Predictions of a model fitted to DFT:

When non-crystalline Si-Sr-Ti-Ta-O (cation ratio Si:Sr:Ti:Ta = 55:29:11:5) is calculated with an ML model of a learned potential, the specific mass is 3.41 g/cm³.
We ran an ML model of a learned potential on non-crystalline La-Te-Al-Ta-O (cation ratio La:Te:Al:Ta = 54:33:7:6) and found that its specific mass is 5.59 g/cm³.
When non-crystalline Si-Ti-Ta-O (cation ratio Si:Ti:Ta = 73:15:12) is calculated with an ML model of a learned potential, the specific mass is 2.90 g/cm³.
When non-crystalline germanium-antimony-selenium (13 at.% Ge, 11 at.% Sb and 76 at.% Se) is calculated with an ML model of a learned potential, the specific mass is 4.38 g/cm³.
When amorphous Si57La27Y11Sc5 oxide is calculated with an ML model of a learned potential, the specific mass is 3.89 g/cm³.
We ran an ML model of a learned potential on amorphous Ge47Ga11S15Te27 and found that its specific mass is 4.81 g/cm³.
When non-crystalline arsenic-antimony-sulfur (39 at.% As, 19 at.% Sb and 42 at.% S) is calculated with an ML model of a learned potential, the specific mass is 3.89 g/cm³.
We ran an ML model of a learned potential on non-crystalline Si₃₄.₁W₁.₁O₅₁.₉N₁₃ and found that its specific mass is 2.56 g/cm³.